Machine-learning estimates, not calculations

{"formula": "2H-AlN", "case": "Cl_i–Zn_Al pair", "xc": "ML-HSE06", "remark": "shallow levels aren't counted", "(1+/0) level relative to the valence band maximum [eV]": 0.34}
{"formula": "Ge-I", "case": "O_Ge–In_Ge pair", "xc": "ML-predicted HSE06", "remark": "shallow levels aren't counted", "acceptor ionization energy (0/1-) [eV]": 0.57}
{"formula": "bixbyite O3Y2", "case": "Zn_Y–Zn_Y pair", "xc": "ML-HSE06", "remark": "shallow levels aren't counted", "(2-/4-) level relative to the valence band maximum [eV]": 5.53}
{"formula": "4H-CSi", "case": "V_Si–Pd_Si pair", "xc": "ML-HSE06", "remark": "shallow levels aren't counted", "(3-/4-) level relative to the valence band maximum [eV]": 3.1}
{"formula": "zincblende AsGa", "case": "Li_Ga–Fe_Ga pair", "xc": "surrogate HSE06", "remark": "shallow levels aren't counted", "acceptor ionization energy (0/1-) [eV]": 0.16}
{"formula": "m-HfO2", "case": "Re_Hf–Ba_Hf pair", "xc": "ML-HSE06", "remark": "shallow levels aren't counted", "(2+/1+) level relative to the valence band maximum [eV]": 0.72}
{"formula": "zincblende GeSi", "case": "Fe_i–C_i pair, alloy with ordered site occupancy", "xc": "ML-predicted HSE06", "remark": "shallow levels aren't counted", "acceptor ionization energy (0/1-) [eV]": 0.76}
{"formula": "wurtzite GaN", "sg": "P63mc", "case": "Be_i–Hf_Ga pair", "xc": "ML-HSE06", "remark": "shallow levels aren't counted", "(3+/1+) level relative to the valence band maximum [eV]": 2.84}
{"formula": "hexagonal La2O3", "case": "Li_La–B_La pair", "xc": "estimated HSE06", "remark": "shallow levels aren't counted", "(2+/1+) level relative to the valence band maximum [eV]": 0.62}
{"formula": "α-quartz SiO2", "sg": "P3221", "case": "F on O's site next to interstitial Si", "xc": "surrogate HSE06", "remark": "shallow levels aren't counted", "(3+/1+) level relative to the valence band maximum [eV]": 1.84}
{"formula": "CuAu-I ordered As2GaIn", "case": "V_Ga–N_As pair, alloy with ordered site occupancy", "xc": "ML-estimated HSE06", "remark": "shallow levels aren't counted", "(1-/2-) level relative to the valence band maximum [eV]": 0.25}
{"formula": "monoclinic Ga2O3", "case": "P_Ga–Mg_Ga pair", "xc": "ML-estimated HSE06", "remark": "shallow levels aren't counted", "(1+/1-) level relative to the valence band maximum [eV]": 4.07}
{"formula": "wurtzite OZn", "sg": "P63mc", "case": "Li_Zn–Cd_Zn pair", "xc": "ML-HSE06", "remark": "shallow levels aren't counted", "acceptor ionization energy (0/1-) [eV]": 0.9}
{"formula": "GaInO4Zn", "sg": "P2/m", "case": "Mg_Zn–Cd_Ga pair, alloy with ordered site occupancy", "xc": "ML-estimated HSE06", "remark": "shallow levels aren't counted", "(1+/0) level relative to the valence band maximum [eV]": 0.11}
{"formula": "diamond (C)", "case": "Zn_C–O_C pair", "xc": "ML-HSE06", "remark": "shallow levels aren't counted", "acceptor ionization energy (0/1-) [eV]": 2.16}
{"formula": "diamond cubic Si", "sg": "Fd-3m", "case": "Au_Si–Ag_Si pair", "xc": "estimated HSE06", "remark": "shallow levels aren't counted", "acceptor ionization energy (0/1-) [eV]": 0.69}